ML-r2SCAN meta-GGA gives the LaPd5/InAlAs2(110) interface an interfacial energy γ of -0.13 J m⁻².